- C₆H₁₉N₄O₇P [P2₁]: ML-HSE predicted bandgap energy 6.5 eV
- palladium vanadium selenide (Pd₃V₂Se₈) [Pbam]: ML-HSE predicted bandgap energy 0.9 eV
- sodium nickel fluoride (Na₂Ni₃F₈) [C2/m]: ML-HSE predicted bandgap energy 6.0 eV
- Ni₂O₅Rb₄S [Pm]: ML-HSE predicted bandgap energy 2.6 eV
- potassium erbium copper fluoride (KErCu₂F₈) [I422]: ML-HSE (remark: 4f levels left out) predicted bandgap energy 5.5 eV
- Cs10Si4MoSe16 [Cm]: ML-HSE predicted bandgap energy 1.6 eV
- rubidium zinc indium oxide (RbZn₂InO₄) [R3̄m]: ML-HSE predicted bandgap energy 3.0 eV
- silver beryllium gallium arsenide (AgBeGa₄As₅) [R3c]: ML-HSEsol predicted bandgap energy 0.7 eV
- BrCsMgTe [P4̄2m]: ML-HSE predicted bandgap energy 3.4 eV
- MgNa₂O₄Si [Pna2₁]: ML-HSE predicted bandgap energy 5.6 eV
- Be₂Hg₂S₃Se [Pmn2₁]: ML-HSE predicted bandgap energy 2.1 eV
- N₃S₁₃ [P1]: ML-HSE predicted bandgap energy 2.3 eV